Neural-network predictions for real and hypothetical materials

## glassy Se₀.₆₈Si₀.₁₉Ga₀.₁₃
ML-r2SCAN+rVV10 results
remark: a learned potential made the glass
density: 3.79 g cm⁻³

## glassy Te₀.₄₈Sb₀.₂₄Se₀.₂₄As₀.₀₄
ML-r2SCAN+rVV10 results
remark: a learned potential made the glass
density: 5.58 g cm⁻³

## Ti₆AgPt₃Au₈ (P-6m2, no. 187)
ML-r2SCAN results
B0: 168 GPa

## ScNi₄Zn (F-43m, no. 216)
ML-r2SCAN+rVV10 results
modulus of rigidity (G): 78 GPa

## Dy₂CaB₈O₁₆ (P2₁/c, no. 14), 300 K
ML-r2SCAN results
lattice thermal conductivity κl in the absence of isotopic disorder: 3.6 W m⁻¹ K⁻¹

## Zr₂TiB₂ (P4/mbm, no. 127)
ML-r2SCAN results
formation energy per atom: -0.59 eV per atom

## Pd (001)/NiGe (011) interface
ML-r2SCAN+rVV10 results
remark: this method failed a lab check
reversible work per unit area to separate the interface into two free surfaces: 3.39 J m-2

## LaPtBi2 (P4/nmm)
ML-r2SCAN+rVV10 results
ħω_p: 4.21 eV

## Fm-3m Al(111) on P4/ncc Sr3SiO5(110)
ML-r2SCAN+rVV10 with HSE06 band edges results
remark: this method failed a lab check
ΦBn: 2.57 eV

## MnCo₃P₈O₂₄ (Pbcn, no. 60)
ML-r2SCAN+U results
B0: 67 GPa

## Be₄Co₆CuPd₄Rh (F-43m, no. 216), (110) face
ML-r2SCAN results
surface energy: 2.08 J m-2

## interface of CdS with In₀.₂₅Al₀.₇₅As₀.₁₈₇₅Sb₀.₈₁₂₅, (001) orientation, at the in-plane lattice constant of InP
ML-HSE06 + SOC results
remark: this method failed a lab check
valence band discontinuity ΔEv (positive if higher in CdS): -1.90 eV

## Fr₂SrF₄ (P-3, no. 147)
ML-r2SCAN results
remark: without LO-TO splitting
highest optical phonon frequency at Γ: 341 1/cm

## Rb₂PtCl₄ (P4/mmm, no. 123), (100) face, from the bulk band edges
ML-r2SCAN+rVV10 results
ionization potential (IP): 4.34 eV

## Sr2Ag3Bi2 (C2/m)
ML-r2SCAN+rVV10 results
ħω_p: 3.15 eV

## AuMo on amorphous HfSiO4
ML-r2SCAN results
remark: a learned potential made the glass
unrelaxed work of separation: 0.51 J m-2

## interface of KTaO₃ with CaTi₀.₅Hf₀.₅O₃, (001) orientation, at the in-plane lattice constant of PbSn₀.₅Ti₀.₅O₃
an ML model of a dielectric-dependent hybrid + SOC results
remark: this method failed a lab check
valence band discontinuity ΔEv (positive if higher in KTaO₃): 0.10 eV

## MnFeGe16Ir6 (P4/mmm)
ML-r2SCAN results
ħω_p: 2.67 eV

## amorphous Zr62B21N17
ML-r2SCAN results
remark: a learned potential made the glass
density: 6.23 g cm⁻³

## TmSb (Fm-3m, no. 225)
ML-r2SCAN results
resistivity ρ at 300 K: 21.4 μΩ cm

## Sr₂Zr₂SbRuN₅ (C2/c, no. 15)
ML-r2SCAN results
B0: 123 GPa

## glassy Ga₀.₄₄Se₀.₃₃Si₀.₂₃
ML-r2SCAN+D3 results
remark: a learned potential made the glass
per-atom formation energy: -0.34 eV per atom

## Sc₀.₇Ta₀.₃O₁.₈/GaN stack
ML-r2SCAN with hybrid band edges results
remark: a learned potential made the glass; this method failed a lab check
electron tunneling barrier: 1.65 eV

## Y₆Zr₆Se₂O₂₅ (R3m, no. 160)
ML-PBE0 results
ε∞: 4.08